{"compound": "ZnRhHf2", "space_group": "I-43m", "method": "ML-DFT-PBEsol", "rigidity modulus [GPa]": 34}
{"compound": "Na2S2O7", "space_group": "Imma", "method": "ML-r2SCANh", "remark": "without LO-TO splitting", "maximum zone-center phonon frequency (no LO-TO splitting) [cm-1]": 1314}
{"compound": "SrAcGaTiO6", "space_group": "C2", "method": "ML-r2SCANh", "total (electronic + ionic) dielectric constant": 38}
{"compound": "a-Au10Ba10Cu44Zr36", "method": "ML-DFT-r2SCAN", "remark": "a learned potential made the glass; the modulus is about 15% above a fully relaxed glass's", "modulus of elasticity [GPa]": 53}
{"compound": "melt-quenched amorphous Si0.82Hf0.18OxNy (N/(N+O) = 0.05)", "method": "ML-r2SCAN+rVV10", "remark": "a learned potential made the glass", "modulus of elasticity [GPa]": 77}
{"compound": "interface of In0.5Ga0.5As with In0.0625Ga0.9375As0.6875Sb0.3125 (substrate: InP(001))", "method": "ML-HSE06 + spin-orbit coupling", "remark": "this method failed a lab check", "valence band step from In0.0625Ga0.9375As0.6875Sb0.3125 to In0.5Ga0.5As [eV]": -0.3}
{"compound": "MgFrI3", "space_group": "Pm-3m", "method": "ML-DFT-r2SCAN", "formation energy from the elements [eV/atom]": -1.4}
{"compound": "Ga2HgO4", "space_group": "Pc", "system": "(10-2) face", "method": "ML-r2SCAN+rVV10", "surface energy [J m⁻²]": 1.1}
{"compound": "Zr4Ni3Cu", "space_group": "Pmm2", "method": "ML-DFT-r2SCAN", "plasma frequency [eV]": 3.2}
{"compound": "melt-quenched amorphous Hf0.58La0.23Zr0.19O1.885", "method": "ML-r2SCAN+rVV10", "remark": "a learned potential made the glass", "ρ [g cm⁻³]": 7.9}
{"compound": "AlSr2GeP", "space_group": "P2_1/m", "system": "V_{Al} defect, at the allowed chemical potentials that minimize its formation energy", "method": "ML-r2SCAN+rVV10 with HSE06 band edges", "remark": "further charges may be stable", "defect formation energy E^f for a mid-gap Fermi level [eV]": 1.3}
{"compound": "Co3MnZr2O12", "space_group": "P6_3mc", "method": "ML-r2SCAN+U", "remark": "without LO-TO splitting", "maximum zone-center phonon frequency (no LO-TO splitting) [cm-1]": 788}
{"compound": "Mg2HgS3", "space_group": "Cc", "system": "(010) face", "method": "ML-DFT-r2SCAN", "E_vac − E_VBM [eV]": 6.5}
{"compound": "LaSi in contact with F-terminated diamond(110)", "method": "ML-r2SCAN with HSE06 band edges", "remark": "this method failed a lab check", "barrier height ΦBn [eV]": 0.6}
{"compound": "Zn(0001) coating on SrO(110)", "method": "ML-r2SCAN+rVV10 with HSE06 band edges", "barrier height ΦBn [eV]": 1.5}
{"compound": "Sr6SeS5", "space_group": "C2/m", "system": "La_{Sr} defect", "method": "ML-DFT-HSE06", "remark": "further charges may be stable", "transition level ε(1-/0) measured from the VBM [eV]": 3.6}